Formula, Symmetry, Case, Functional, Remark, Result
rhombohedral ZnIr₃Y₂, "R-3m, no. 166", -, ML-DFT (r2SCAN), -, reflectivity at the dip 53.8 %
"TmTl (111) (Pm-3m)/MgO (100) (Fm-3m), fit 2", -, -, ML-r²SCAN+rVV10 with HSE06 band edges, this method failed a lab check; 4f levels left out, φBp 5.05 eV
monoclinic BaCaSi₃Ag₄Sn₂P₈, "Cc, no. 9", -, ML-DFT (r2SCAN), -, effective LO phonon energy ħω_LO 21.5 meV
ZrBr4, P2/c, -, ML-r²SCAN+rVV10 shifted to the HSE06 gap, -, lowest photon energy with direct absorption coefficient α_dir ≥ 1 μm⁻¹ 3.90 eV
tetragonal InMg₂Zn, "P4/mmm, no. 123", -, ML-DFT (r2SCAN), -, ε2 at 2 eV excluding the intraband (Drude) term 22.7
cubic GaPtHfZr, "F-43m, no. 216", -, ML-DFT (r2SCAN), -, ε2 at 1 eV excluding the intraband (Drude) term 31.2
triclinic C₁₂H₂₁CuN₂Si, "P-1, no. 2", -, ML-r²SCAN + spin-orbit coupling, -, coefficient α of the linear-in-k spin splitting in the conduction band 0.0000 eV Å
rhombohedral Lu₃ZrVP₉Pd₂O₃₃, "R3m, no. 160", -, ML-DFT (r2SCAN), -, maximum local moment m_max 0.87 μB
tetragonal NiIr₂CaSb, "P4/nmm, no. 129", -, ML-DFT (r2SCAN), -, estimated band gap including spin-orbit coupling 0.00 eV
orthorhombic TaCo₆Hf₅, "Immm, no. 71", -, ML-DFT (r2SCAN), -, T_lum (film thickness 10 nm) 25.5 %
triclinic C₄H₁₈N₂O₉Ge₂, "P-1, no. 2", -, ML-r²SCAN+rVV10, -, spacing of the two lowest CBs 0.94 eV
orthorhombic Cd₄Tm₄Cs₄Se₃S₉, "Pna2₁, no. 33", for T = 300 K, ML-r²SCAN+rVV10, -, median τph (heat carriers) 11.3 ps
orthorhombic Sm₂P₂Se₃S₃, "Pnma, no. 62", for T = 300 K, ML-DFT (r2SCAN), -, phononic thermal diffusivity 0.77 mm²/s
trigonal KCrS₂O₈, "P-3, no. 147", -, ML-r²SCAN+U shifted to the HSE06 gap, -, estimated blueshift of the absorption onset from the bandgap 0.070 eV
LuTaO4, C2/c, "N on O's site, in the growth that favours it most", ML-r²SCAN with HSE06 band edges, further charges may be stable, formation energy E_f of the defect with charge -1 for a Fermi level at the top of the valence band 4.33 eV
Pd(111) on LaPO4(001) (monazite structure), -, -, ML-r²SCAN+rVV10, this method failed a lab check, Wad (capped at 2γ_metal) 0.86 J/m^2
trigonal IrGaLaO₆, "P-31c, no. 163", -, ML-r²SCAN and HSE06, -, optical refractive index 2.35
tetragonal Au₂Y₂Sb, "P4/mbm, no. 127", -, ML-r²SCAN+rVV10, -, Fermi-level DOS including spin-orbit effects 0.350 per eV per atom
triclinic ZnMgCa₂Si₂O₈, "P-1, no. 2", -, ML-r²SCAN+U, -, atomic volume 11.8 A^3/atom
rhombohedral BeTa₂C₂, "R-3m, no. 166", -, ML-DFT (r2SCAN), -, cohesive energy 7.41 eV atom⁻¹
tetragonal TiAcNaO₄, "P4/nmm, no. 129", -, ML-DFT (r2SCAN), -, splitting of the top two valence bands 0.000 eV
trigonal RhLiNa₂SBr₇, "P-3m1, no. 164", -, ML-r²SCAN+rVV10, -, hole effective mass along the c axis 3.5 m₀
orthorhombic RuZn₂Y, "Cmcm, no. 63", -, ML-DFT (r2SCAN), -, average interband ε₂ between 800 and 2500 nm 38.2
orthorhombic Zr₂ScMgN₄, "Imma, no. 74", -, ML-DFT (r2SCAN), -, imaginary permittivity ε″ at 633 nm 0.3